Predictions of a model fitted to DFT for materials that may not exist (not calculations)

At the ML-HSE06 hybrid DFT level, Cs₅NaBr₆ [C2/m, no. 12] shows a predicted E_gap of 5.43 eV.